| Compound | Symmetry | System | Theory | Remark | Result |
|---|---|---|---|---|---|
| PbThRb<sub>2</sub>S<sub>4</sub> | C2/m | - | ML-r²SCAN+rVV10 | - | heat of formation -1.6 eV per atom |
| In<sub>2</sub>Au<sub>2</sub>La<sub>8</sub>CsAs<sub>5</sub>Te<sub>2</sub> | P-3m1 | - | ML-r²SCAN+rVV10 | - | estimated E<sub>gap</sub> 0.0 eV |
| ZrHg<sub>3</sub>S<sub>2</sub>F<sub>6</sub> | P-3m1 | - | ML-DFT-r2SCAN | - | average electron effective mass 0.7 mₑ |
| LaSn<sub>3</sub>–c-BN(001) interface | - | - | ML-r²SCAN with HSE06 band edges | this method failed a lab check | Schottky barrier Φ<sub>n</sub> 3.7 eV |
| Mn3Si | Fm-3m | Mn and Si on each other's sites, charge: 0 | ML-DFT-r2SCAN | - | defect formation energy E<sub>form</sub> of a closely spaced antisite pair 1.4 eV |
| Ta(110) (Im-3m) with an InP(100) (F-43m) overlayer | - | - | ML-r²SCAN+rVV10 | this method failed a lab check | ideal work of separation (W<sub>sep</sub>) 3.6 J m⁻² |
| TiSi2 | P6/mmm | (10-11) surface | ML-DFT-r2SCAN | - | E<sub>vac</sub> − E<sub>F</sub> 4.5 eV |
| interface of In<sub>0.3125</sub>Ga<sub>0.6875</sub>As<sub>0.1875</sub>Sb<sub>0.8125</sub> with In<sub>0.125</sub>Al<sub>0.875</sub>As<sub>0.125</sub>Sb<sub>0.875</sub>, strained to GaSb (001) | - | - | ML-HSE06+SOC | this method failed a lab check | valence band offset E<sub>v</sub>(In<sub>0.3125</sub>Ga<sub>0.6875</sub>As<sub>0.1875</sub>Sb<sub>0.8125</sub>) − E<sub>v</sub>(In<sub>0.125</sub>Al<sub>0.875</sub>As<sub>0.125</sub>Sb<sub>0.875</sub>) 0.4 eV |
| amorphous Si<sub>52</sub>Ag<sub>48</sub> | - | - | ML-r²SCAN with HSE06's shift | a learned potential made the glass; this method failed a lab check | estimated Tauc bandgap E<sub>g</sub> 1.2 eV |
| Mg<sub>3</sub>Mn<sub>2</sub>La | Imm2 | - | ML-DFT-HSE06 | - | estimated E<sub>gap</sub> 0.0 eV |
| Ni<sub>2</sub>YSrP<sub>2</sub> | P-3m1 | - | ML-r²SCAN+rVV10 | - | bulk modulus 107 GPa |
| Nb in Co at 600 K | - | - | ML-DFT-r2SCAN | - | ΔG<sub>seg</sub> at grain boundaries -0.5 eV |
| Sb2SiSe7 | P21 | - | ML-DFT-HSE06 | - | ε<sub>inf</sub> 7.4 |
| HfLu<sub>3</sub>N<sub>4</sub> | R-3m | (01-18) surface | ML-DFT-r2SCAN | - | γ<sub>surf</sub> 1.4 J m⁻² |
| AlIn<sub>2</sub>O<sub>4</sub> | C2/m | - | ML-DFT-r2SCAN | - | ε<sub>inf</sub> 4.4 |
| Zn<sub>4</sub>SrGe<sub>12</sub> | Im-3 | - | ML-DFT-r2SCAN | - | modulus of rigidity 38 GPa |
| Pb<sub>4</sub>SnCdMg<sub>3</sub>Se<sub>9</sub> | I-42m | - | ML-DD-r²SCANH with spin-orbit coupling | - | estimated E<sub>gap</sub> 0.9 eV |
| K-ended cubic perovskite-structured KMgF<sub>3</sub>(001)/CuZn(110) interface | - | - | ML-r²SCAN+rVV10 with HSE06 band edges | - | Schottky barrier Φ<sub>n</sub> 5.4 eV |
| MoBi<sub>2</sub>O<sub>6</sub> | Aea2 | H interstitial | an ML model of the study of a defect (r²SCAN, against HSE06's band edges, with one trapped carrier's self-interaction removed) | further charges may be stable | defect formation energy (DFE) with E<sub>F</sub> at the center of the band gap, under defect-favoring growth conditions -0.2 eV |
| TiMnSe<sub>4</sub> | P1 | - | ML-DFT-HSE06 | - | estimated E<sub>gap</sub> 0.0 eV |
| Sn<sub>2</sub>SbS<sub>2</sub>I<sub>3</sub> | Cmc2<sub>1</sub> | - | ML-r²SCAN+rVV10 | - | hole effective mass m<sub>h</sub>* 0.9 mₑ |
| TaScSr<sub>2</sub>S<sub>6</sub> | P2<sub>1</sub>/c | Sr self-interstitial | ML-r²SCAN with HSE06 band edges | further charges may be stable | (1+/0) donor level above the valence band 1.9 eV |
| Sn<sub>2</sub>Au<sub>3</sub>Sb | C2/c | (100) surface | ML-DFT-PBEsol | - | E<sub>vac</sub> − E<sub>F</sub> 4.5 eV |
| YSiGa<sub>4</sub> | Pmma | - | ML-DFT-r2SCAN | - | plasma frequency ω<sub>p</sub> 5.0 eV |
| Sn<sub>4</sub>SrTe<sub>5</sub> | Immm | (105) surface, from the bulk band edges | ML-DFT-HSE06 | - | VBM depth below vacuum 4.0 eV |
| GaN(0001)A (P6<sub>3</sub>mc) on a CaMg<sub>2</sub>Bi<sub>2</sub>(0001) (P-3m1) substrate | - | - | ML-r²SCAN+rVV10 with HSE06 band edges | - | valence band offset E<sub>v</sub>(GaN) − E<sub>v</sub>(CaMg<sub>2</sub>Bi<sub>2</sub>) -2.3 eV |
| Nd<sub>5</sub>Ge<sub>2</sub>P<sub>2</sub> | Cmce | - | ML-r²SCAN+rVV10 | - | plasma frequency ω<sub>p</sub> 1.9 eV |
| MnLi<sub>7</sub>Si<sub>2</sub> | P2<sub>1</sub>/m | - | ML-DFT-r2SCAN | - | estimated E<sub>gap</sub> 0.0 eV |
| rhombohedral samarium oxyfluoride | - | Zr-on-Sm substitution | ML-DFT-HSE06 | further charges may be stable; 4f levels left out | (0/1−) acceptor level above the valence band 5.7 eV |
| scheelite-structured PbWO<sub>4</sub>(101)/Pb(111) interface | - | - | ML-r²SCAN+rVV10 with HSE06 band edges | - | Schottky barrier Φ<sub>n</sub> 1.8 eV |
| Bi<sub>2</sub>TeS<sub>2</sub> | R3m | Po-on-S substitution, in the growth that favours it most | ML-r²SCAN+rVV10 with HSE06 band edges | further charges may be stable | E<sub>form</sub> (E<sub>F</sub> at midgap) 0.3 eV |
| amorphous 50In<sub>2</sub>O<sub>3</sub>-43Ga<sub>2</sub>O<sub>3</sub>-7Al<sub>2</sub>O<sub>3</sub> (mol%) | - | - | ML-DFT-r2SCAN | a learned potential made the glass | static relative permittivity ε<sub>r</sub> 14 |